## CsSc₂₂C₁₇ in P1̄, (011̄) surface
ML-DFT-r2SCAN results
surface energy: 1.04 J/m2